Approximate values from a learned model

Within ML-r2SCAN+rVV10, a BaZnO2(01-12) (P3121)/BiAlO3(11-20) (R3c) stack is found to have an interface dipole potential step ΔV of -1.2 eV.
Within ML-r2SCAN+rVV10, a Ti9Se2(010) (Pbam)/Sr3SiO5(101) (P4/ncc) stack is found to have an interface dipole potential step ΔV of 2.0 eV.
P63mc CdSe(0001)A on Pbcm PbO(100) was studied in ML-r2SCAN+rVV10, where its interface dipole potential step ΔV equals 0.6 eV.
Within ML-r2SCAN+rVV10, Cc Cu2SiS3(010) on I4/mmm Sr2ZnN2(001) is found to have an interface dipole potential step ΔV of 2.5 eV.
Within ML-r2SCAN+rVV10, a RuGa2(001) (Fddd)/RbLaO2(0001) (R-3m) stack is found to have an interface dipole potential step ΔV of 3.1 eV.
P-4m2 InGaAs2(001) [zincblende (100)] on I4/mmm La2O2Te(101) was studied in ML-r2SCAN+rVV10, where its interface dipole potential step ΔV equals 2.5 eV.
Within ML-r2SCAN+rVV10, an InS(100) (Pnnm)/LiC(101) (Immm) stack is found to have an interface dipole potential step ΔV of 0.9 eV.
a RbF(100) (Fm-3m)/Li3NbO4(100) (I-43m) stack was studied in ML-r2SCAN+rVV10, where its interface dipole potential step ΔV equals -1.8 eV.